{"formula": "HgGeS", "sg": "P3m1, trigonal", "xc": "ML-r2SCAN+rVV10", "remark": "without LO-TO splitting", "highest zone-center phonon [cm-1]": 370}
{"formula": "SrBAsO₅ (strontium boroarsenate)", "sg": "P3₁, trigonal", "xc": "ML-r²SCAN", "remark": "without LO-TO splitting", "highest zone-center phonon [cm-1]": 1116}
{"formula": "Ba₃Ra₂F₁₀", "sg": "Fm3̄m, cubic", "xc": "ML-r²SCAN", "remark": "without LO-TO splitting", "highest zone-center phonon [cm-1]": 327}
{"formula": "Bi2GaVO6", "sg": "R3", "xc": "ML-r2SCAN+U", "remark": "without LO-TO splitting", "highest zone-center phonon [cm-1]": 658}
{"formula": "LaPtSbO₆", "sg": "P3̄1c, trigonal", "xc": "ML-r²SCAN", "remark": "without LO-TO splitting", "highest zone-center phonon [cm-1]": 692}
{"formula": "Mn₂InF₇", "sg": "P1̄, triclinic", "xc": "ML-r2SCAN+U", "remark": "without LO-TO splitting", "highest zone-center phonon [cm-1]": 537}
{"formula": "Nd(HCO₂)₃ (neodymium(III) formate)", "sg": "R3m, rhombohedral", "xc": "ML-r²SCAN", "remark": "without LO-TO splitting", "highest zone-center phonon [cm-1]": 3065}
{"formula": "MnFe₃O₄", "sg": "Cm, monoclinic", "xc": "ML-r²SCAN", "remark": "without LO-TO splitting", "highest zone-center phonon [cm-1]": 574}
{"formula": "BaB₄O₇ (barium tetraborate)", "sg": "Pmn2₁, orthorhombic", "xc": "ML-r²SCAN", "remark": "without LO-TO splitting", "highest zone-center phonon [cm-1]": 1302}
{"formula": "SrCaHgP₂", "sg": "Cmc2₁, orthorhombic", "xc": "ML-r2SCAN+rVV10", "remark": "without LO-TO splitting", "highest zone-center phonon [cm-1]": 296}
{"formula": "CuZnNiF₆", "sg": "P3̄1c, trigonal", "xc": "ML-r2SCAN+U", "remark": "without LO-TO splitting", "highest zone-center phonon [cm-1]": 502}
{"formula": "Ba₃Fe₃SbTi₂O₁₄", "sg": "P321, trigonal", "xc": "ML-r2SCAN+U", "remark": "without LO-TO splitting", "highest zone-center phonon [cm-1]": 804}
{"formula": "Ta₄CS", "sg": "C2/m, monoclinic", "xc": "ML-r²SCAN", "remark": "without LO-TO splitting", "highest zone-center phonon [cm-1]": 639}
{"formula": "Ba₇CaTi₂O₁₂", "sg": "Cc, monoclinic", "xc": "ML-r²SCAN", "remark": "without LO-TO splitting", "highest zone-center phonon [cm-1]": 697}
{"formula": "CsZr2(PO4)3", "sg": "R-3c", "xc": "ML-r²SCAN", "remark": "without LO-TO splitting", "highest zone-center phonon [cm-1]": 1208}
{"formula": "Y₄Zn₅Cu₂S₁₂", "sg": "Pnma, orthorhombic", "xc": "ML-r²SCAN", "remark": "without LO-TO splitting", "highest zone-center phonon [cm-1]": 377}
{"formula": "Mg₃Zr₃Tl₂Se₃O₁₈", "sg": "R3̄, rhombohedral", "xc": "ML-r²SCAN", "remark": "without LO-TO splitting", "highest zone-center phonon [cm-1]": 861}
{"formula": "BaZnOTe", "sg": "P1̄, triclinic", "xc": "ML-r2SCAN0", "remark": "without LO-TO splitting", "highest zone-center phonon [cm-1]": 605}
{"formula": "Mg3ZnS4", "sg": "Pmn21", "xc": "ML-r²SCAN", "remark": "without LO-TO splitting", "highest zone-center phonon [cm-1]": 361}
{"formula": "Mg5Te4S", "sg": "I-4m2", "xc": "ML-r²SCAN", "remark": "without LO-TO splitting", "highest zone-center phonon [cm-1]": 333}
{"formula": "Mn7OF18", "sg": "P-1", "xc": "ML-r²SCAN", "remark": "without LO-TO splitting", "highest zone-center phonon [cm-1]": 656}
{"formula": "Rb₂CdGeTe₄", "sg": "I4̄, tetragonal", "xc": "ML-r2SCAN+rVV10", "remark": "without LO-TO splitting", "highest zone-center phonon [cm-1]": 221}
{"formula": "Ag₅AlS₄", "sg": "P4̄2₁m, tetragonal", "xc": "ML-r2SCAN+rVV10", "remark": "without LO-TO splitting", "highest zone-center phonon [cm-1]": 444}
{"formula": "Ti₃Mn₂RhS₁₀", "sg": "P2₁/c, monoclinic", "xc": "ML-r2SCAN+rVV10", "remark": "without LO-TO splitting", "highest zone-center phonon [cm-1]": 396}